- intermetallic MgHf5Ru4 (No. 123): ML-r²SCAN formation energy per atom -0.64 eV atom⁻¹
- Sr2InSbO6 (No. 146): ML-r²SCAN formation energy per atom -2.39 eV atom⁻¹